In place of calculations or measurements, all entries below give a machine-learned model's estimate of what the named method would yield. Some random noise has been added.

For reference, the estimated r2SCAN+rVV10 work of separation after relaxation for an interface holding H at an areal density of 6.7 nm^-2 between Ta(110) and C-terminated Ti3AlC(111) (remark: this method has passed no lab check, and failed one on pairs that react) is 4.6 J/m2.
The estimated r2SCAN+rVV10 prediction for the separation energy per unit area (after relaxation, impurity kept on the side that minimizes the energy) of Cr(110) on NbN(110) with H impurities at 1.0e15 cm⁻² trapped beneath the film (remark: this method has passed no lab check, and failed one on pairs that react) is about 2.5 J/m2.
According to estimated r²SCAN, the impurity-modified work of separation for the Pt(111)/tetragonal zirconia-type HfO2(101) junction incorporating F at an areal density of 4.5 nm^-2 (remark: not checked against measurements) equals 1.1 J/m2.
According to estimated r2SCAN+rVV10, the work of separation for the Al(111)-on-VB(101) interface carrying B impurities at 3.0e14 cm⁻² (remark: this method has passed no lab check, and failed one on pairs that react) equals about 3.6 J/m2.
Evaluating the interfacial work of separation (both surfaces relaxed, impurity retained by the one that binds it more strongly) for Ni(001) in contact with Ta-terminated ε-TaN-type TaN(0001) across an interface containing 2.1 atoms of S per square nanometre (remark: this method has passed no lab check, and failed one on pairs that react) with estimated r2SCAN+rVV10 gives 4.7 J/m2.
Note on TiN(001)/Zr-terminated ZrB2(0001) with 1.3e15 atoms/cm² of S between film and substrate (remark: this method has passed no lab check, and failed one on pairs that react): impurity-modified work of separation with estimated r2SCAN+rVV10 is about 1.1 J/m2.
System: the Cr(110)/WB(112) boundary decorated with H at a coverage of 0.58 ML (remark: not checked against measurements); functional: estimated r²SCAN; relaxed interfacial work of separation: about 3.54 J/m2.
Next is an interface holding C impurities at 1.1e15 cm⁻² between Ni(001) and Mg-terminated KMgF3(001) (remark: this method failed a lab check: a work of adhesion's change between two substrates), where estimated r2SCAN+rVV10 puts the work of adhesion (energy per area to part the interface into relaxed surfaces, leaving the impurity where the energy is lower) at about 0.5 J/m2.
The estimated r2SCAN+rVV10 prediction for the relaxed work of adhesion of Ag(111) bonded to IrO2(110) with O at an areal density of 11.4 nm^-2 in between (remark: this method has passed no lab check, and failed one on pairs that react) is 2.5 J/m2.
According to estimated r²SCAN, the work of separation (relaxed separated slabs minus the joined interface, per unit area, with the impurity on its preferred side) for Ti(0001) in contact with Ga-terminated Ti2GaC(0001) across an interface containing B impurities at 5.3e14 cm⁻² (remark: not checked against measurements) equals 3.1 J/m2.
The short answer is that the estimated r²SCAN work of separation (relaxed separated slabs minus the joined interface, per unit area, with the impurity on its preferred side) for the Pt(001)/Re-terminated ReB2(0001) boundary decorated with 4.6 atoms of O per square nanometre (remark: not checked against measurements) is 2.8 J/m2.
Checked the estimated r²SCAN relaxed work of adhesion for Zn(0001) on AlF3(11-20) with 4.3 atoms of P per square nanometre between them (remark: not checked against measurements) and got 0.1 J/m2.
Entry for an interface holding 0.69 ML of Cl between Ir(111) and CeO2(111) (remark: not checked against measurements): estimated r²SCAN separation energy per unit area (after relaxation, impurity kept on the side that minimizes the energy) = 0.3 J/m2.
Estimated r2SCAN+rVV10 puts the relaxed work of adhesion for the Al(001)/B-terminated AlB2(0001) interface with 0.45 ML of H (remark: this method has passed no lab check, and failed one on pairs that react) at about 1.9 J/m2.
Result for a layer of Cu(111) on a substrate of Sr-terminated SrMoO3(001) with 11.5 S atoms per square nanometre sandwiched between them (remark: this method has passed no lab check, and failed one on pairs that react), estimated r2SCAN+rVV10 level, work of separation (relaxed, with the impurity staying on whichever surface gives the lower energy): about 1.80 J/m2.
With exchange and correlation described by estimated r2SCAN+rVV10, the relaxed work of adhesion for the Mg(0001)/Sc2O3(110) junction incorporating S at a dose of 4.4e14 cm^-2 (remark: this method failed a lab check: a work of adhesion's change between two substrates) is 1.5 J/m2.
Q: What is the estimated r²SCAN separation energy per unit area (after relaxation, impurity kept on the side that minimizes the energy) for the Cr(110)/α-cristobalite-type SiO2(111) interface after the addition of a sheet density of 1.3e15 N atoms per cm² (remark: not checked against measurements)? A: about 0.3 J/m2.
